| Formula | Theory | Remark | Separation work [J/m²] |
|---|---|---|---|
| 2L-MnTe | ML-r2SCAN+rVV10 | this method failed a lab check | 0.318 |
| 2L-CuTe₂I | ML-r2SCAN+rVV10 | this method failed a lab check | 0.301 |
| 2L-VI₂ | ML-r2SCAN+rVV10 | this method failed a lab check | 0.206 |
| 2L-YO₃Cl | ML-r2SCAN+rVV10 | this method failed a lab check | 0.360 |
| 2L-ScPSe₄ | ML-r2SCAN+rVV10 | this method failed a lab check | 0.249 |
| 2L-MgTe | ML-r2SCAN+rVV10 | this method failed a lab check | 0.231 |
| 2L-AgW₂O₂I₆ | ML-r2SCAN+rVV10 | this method failed a lab check | 0.265 |
| 2L-CrSBr | ML-r2SCAN+rVV10 | this method failed a lab check | 0.239 |
| 2L-NbS₃ | ML-r2SCAN+rVV10 | this method failed a lab check | 0.337 |
| 2L-SnP₂S₆ | ML-r2SCAN+rVV10 | this method failed a lab check | 0.245 |
| 2L-Zr₂AsO₂ | ML-r2SCAN+rVV10 | this method failed a lab check | 0.399 |
| 2L-BaCNSTe(H₂O) | ML-r2SCAN+rVV10 | this method failed a lab check | 0.437 |
| 2L-Sr₂FeO₃Br | ML-r2SCAN+rVV10 | this method failed a lab check | 0.324 |
| 2L-NbF₄ | ML-r2SCAN+rVV10 | this method failed a lab check | 0.428 |
| bilayer AlSb2Te4Cl | ML-r2SCAN+rVV10 | this method failed a lab check | 0.281 |
| bilayer Cr3Ni4 | ML-r2SCAN+rVV10 | this method failed a lab check | 0.394 |
| bilayer CoInP2Se6 | ML-r2SCAN+rVV10 | this method failed a lab check | 0.271 |
| bilayer MgTe5 | ML-r2SCAN+rVV10 | this method failed a lab check | 0.336 |
| 2L-AlGaSe₃ | ML-r2SCAN+rVV10 | this method failed a lab check | 0.248 |
| 2L-GeS | ML-r2SCAN+rVV10 | this method failed a lab check | 0.461 |
| 2L-AgSeBr | ML-r2SCAN+rVV10 | this method failed a lab check | 0.286 |
| 2L-LuSBr | ML-r2SCAN+rVV10 | this method failed a lab check | 0.220 |
| bilayer As2O3 | ML-r2SCAN+rVV10 | this method failed a lab check | 0.285 |
| 2L-TaSe₄I | ML-r2SCAN+rVV10 | this method failed a lab check | 0.271 |
| 2L-CuTe₂Cl | ML-r2SCAN+rVV10 | this method failed a lab check | 0.329 |
| 2L-Lu₂GeI₂ | ML-r2SCAN+rVV10 | this method failed a lab check | 0.239 |
| 2L-SrBi₂O₄ | ML-r2SCAN+rVV10 | this method failed a lab check | 0.353 |
| bilayer PdS | ML-r2SCAN+rVV10 | this method failed a lab check | 0.496 |
| 2L-SnP | ML-r2SCAN+rVV10 | this method failed a lab check | 0.364 |
| 2L-Na₂Pd(OH)₆ | ML-r2SCAN+rVV10 | this method failed a lab check | 0.602 |
| bilayer LaOI | ML-r2SCAN+rVV10 | this method failed a lab check | 0.257 |
| 2L-MnI₂ | ML-r2SCAN+rVV10 | this method failed a lab check | 0.198 |